{"formula": "La₆IO₁₂", "sg": "R3̄", "case": "pair of La_O and O_La antisite defects, charge: 0", "xc": "ML-r²SCAN", "energy to exchange two nearby atoms [eV]": 7.31}
{"formula": "GdCo₃Ni₂ intermetallic", "sg": "R3m", "case": "pair of Gd_Ni and Ni_Gd antisite defects, charge: 0", "xc": "ML-r²SCAN", "energy to exchange two nearby atoms [eV]": 2.38}
{"formula": "YFe₆Sn₆ intermetallic", "sg": "P6/mmm", "case": "pair of Sn_Fe and Fe_Sn antisite defects, charge: 0", "xc": "ML-r²SCAN", "energy to exchange two nearby atoms [eV]": 1.70}
{"formula": "Ba6Pt2Cu", "sg": "C2/m", "case": "Ba and Pt on each other's sites, charge: 0", "xc": "ML-r²SCAN", "energy to exchange two nearby atoms [eV]": 3.15}
{"formula": "Zn9Cr15Ni5Pd3", "sg": "P2/c", "case": "Zn and Cr on each other's sites, charge: 0", "xc": "ML-r²SCAN", "energy to exchange two nearby atoms [eV]": -0.07}
{"formula": "Ba3Te3Ru2Rh", "sg": "P21", "case": "Ba and Te on each other's sites, charge: 0", "xc": "ML-r²SCAN", "energy to exchange two nearby atoms [eV]": 3.50}
{"formula": "CaLa4Sn15", "sg": "P4/mmm", "case": "La and Ca on each other's sites, charge: 0", "xc": "ML-r²SCAN", "energy to exchange two nearby atoms [eV]": -0.06}
{"formula": "NdNi₂Sn₃ intermetallic", "sg": "P6/mmm", "case": "pair of Sn_Ni and Ni_Sn antisite defects, charge: 0", "xc": "ML-r²SCAN", "energy to exchange two nearby atoms [eV]": 1.84}
{"formula": "post-perovskite PtCaO₃", "case": "pair of Pt_Ca and Ca_Pt antisite defects, charge: 0", "xc": "ML-r²SCAN", "energy to exchange two nearby atoms [eV]": 4.42}
{"formula": "Ti₂Mg₄O₅N", "sg": "P3̄m1", "case": "pair of Ti_N and N_Ti antisite defects, charge: 0", "xc": "ML-r²SCAN", "energy to exchange two nearby atoms [eV]": 9.05}
{"formula": "Ba₃TeO₆", "sg": "P2₁/c", "case": "pair of Ba_Te and Te_Ba antisite defects, charge: 0", "xc": "ML-r²SCAN", "energy to exchange two nearby atoms [eV]": 6.24}
{"formula": "potassium sodium lithium arsenide (KNaLiAs)", "sg": "P2₁/m", "case": "pair of K_Li and Li_K antisite defects, charge: 0", "xc": "ML-r²SCAN", "energy to exchange two nearby atoms [eV]": 1.01}
{"formula": "zirconium tin oxide (ZrSn₄O₁₀)", "sg": "P1̄", "case": "pair of Sn_Zr and Zr_Sn antisite defects, charge: 0", "xc": "ML-r²SCAN", "energy to exchange two nearby atoms [eV]": -0.10}
{"formula": "Hf2AgCu6", "sg": "P6/mmm", "case": "Hf and Ag on each other's sites, charge: 0", "xc": "ML-r²SCAN", "energy to exchange two nearby atoms [eV]": 0.99}
{"formula": "Bi14O20(SO4)", "sg": "P21", "case": "Bi and S on each other's sites, charge: 0", "xc": "ML-r²SCAN", "energy to exchange two nearby atoms [eV]": 2.07}
{"formula": "lanthanum manganese silicide (LaMnSi)", "sg": "P4/nmm", "case": "pair of Mn_Si and Si_Mn antisite defects, charge: 0", "xc": "ML-r²SCAN", "energy to exchange two nearby atoms [eV]": 2.58}
{"formula": "triclinic CaGe₂O₅", "case": "pair of Ca_Ge and Ge_Ca antisite defects, charge: 0", "xc": "ML-r²SCAN", "energy to exchange two nearby atoms [eV]": 4.56}
{"formula": "Sc₂PtZn intermetallic", "sg": "Fm3̄m", "case": "pair of Sc_Pt and Pt_Sc antisite defects, charge: 0", "xc": "ML-r²SCAN", "energy to exchange two nearby atoms [eV]": 2.71}
{"formula": "cadmium zirconium antimonide (Cd₂ZrSb)", "sg": "P6₃/mmc", "case": "pair of Cd_Sb and Sb_Cd antisite defects, charge: 0", "xc": "ML-r²SCAN", "energy to exchange two nearby atoms [eV]": 1.06}
{"formula": "Ba₃Cr₂Si₆W₄", "sg": "R3̄m", "case": "pair of Si_Ba and Ba_Si antisite defects, charge: 0", "xc": "ML-r²SCAN", "energy to exchange two nearby atoms [eV]": 4.57}
{"formula": "CsK₃Na₂Bi₂ intermetallic", "sg": "P3m1", "case": "pair of K_Cs and Cs_K antisite defects, charge: 0", "xc": "ML-r2SCAN+rVV10", "energy to exchange two nearby atoms [eV]": -0.06}
{"formula": "Y₁₂In₃Al intermetallic", "sg": "P4/mmm", "case": "pair of Al_In and In_Al antisite defects, charge: 0", "xc": "ML-r²SCAN", "energy to exchange two nearby atoms [eV]": 0.10}
{"formula": "Mg₃P₈Te₃", "sg": "P2₁/m", "case": "pair of P_Mg and Mg_P antisite defects, charge: 0", "xc": "ML-r2SCAN+rVV10", "energy to exchange two nearby atoms [eV]": 2.13}
{"formula": "SnAl₃ intermetallic", "sg": "Fm3̄m", "case": "pair of Sn_Al and Al_Sn antisite defects, charge: 0", "xc": "ML-r²SCAN", "energy to exchange two nearby atoms [eV]": 0.19}